ML estimates for known or invented materials (not simulated directly)

Q: What does ML-r2SCAN+rVV10 with HSE06 band edges give for MgAl₂O₄(110) with a ZrAl₃(001) overlayer (remark: this method failed a lab check)?
A: The electron Schottky barrier is 2.83 eV.

Q: What does ML-r2SCAN+rVV10 with HSE06 band edges give for P63/mmc Hf(10-10) on F-43m ZnSe(111)A (remark: this method failed a lab check)?
A: The electron Schottky barrier is 0.70 eV.

Task: estimate the ML-r2SCAN+rVV10 with HSE06 band edges result for ZnSe(110) with an YGe(010) overlayer (remark: this method failed a lab check).
Answer: electron Schottky barrier 0.72 eV

Task: estimate the ML-r2SCAN+rVV10 with HSE06 band edges result for YScO₃(001) with a Ta₂N(0001) overlayer (remark: this method failed a lab check).
Answer: electron Schottky barrier 2.18 eV

Task: estimate the ML-r2SCAN+rVV10 with HSE06 band edges result for La₂O₂S(0001) with a Ru(10-11) overlayer (remark: this method failed a lab check).
Answer: electron Schottky barrier 1.56 eV

Task: estimate the ML-r2SCAN+rVV10 with HSE06 band edges result for La₄Ti₃O₁₂(0001) with a Ti(10-11) overlayer (remark: this method failed a lab check).
Answer: electron Schottky barrier 0.39 eV

Task: estimate the ML-r2SCAN+rVV10 with HSE06 band edges result for LaScO₃(100) with an Ir₃Ge₇(100) overlayer (remark: this method failed a lab check).
Answer: electron Schottky barrier 2.29 eV

Task: estimate the ML-r2SCAN+rVV10 with HSE06 band edges result for BiNbO₄(110) with a Hf(10-10) overlayer (remark: this method failed a lab check).
Answer: electron Schottky barrier 0.54 eV

Q: What does ML-r2SCAN+rVV10 with HSE06 band edges give for YNbO₄(010) with a TmMg(110) overlayer (remark: this method failed a lab check; 4f levels left out)?
A: The electron Schottky barrier is 0.56 eV.

Task: estimate the ML-r2SCAN+rVV10 with HSE06 band edges result for MnPS₃(001) with a PtSe₂(0001) overlayer (remark: this method failed a lab check).
Answer: electron Schottky barrier 1.15 eV

Q: What does ML-r2SCAN+rVV10 with HSE06 band edges give for P-3m1 Co2AlSi2(0001) on Cmc21 BaMgF4(010) (remark: this method failed a lab check)?
A: The electron Schottky barrier is 2.96 eV.

Task: estimate the ML-r2SCAN+rVV10 with HSE06 band edges result for SrSiO₃(10-1) with a Ti₂AlN(0001) overlayer (remark: this method failed a lab check).
Answer: electron Schottky barrier 1.37 eV

Q: What does ML-r2SCAN+rVV10 with HSE06 band edges give for CrN(100) with a W₂B(001) overlayer (remark: this method failed a lab check)?
A: The electron Schottky barrier is 0.31 eV.

Task: estimate the ML-r2SCAN+rVV10 with HSE06 band edges result for Cu₂HgSiTe₄(001) with a ScAs(100) overlayer (remark: this method failed a lab check).
Answer: electron Schottky barrier 0.31 eV

Q: What does ML-r2SCAN+rVV10 with HSE06 band edges give for BiI₃(0001) with a Hf(0001) overlayer (remark: this method failed a lab check)?
A: The electron Schottky barrier is 0.23 eV.

Q: What does ML-r2SCAN+rVV10 with HSE06 band edges give for R-3m Sb(0001) on I-42d AgAlS2(101) (remark: this method failed a lab check)?
A: The electron Schottky barrier is 1.58 eV.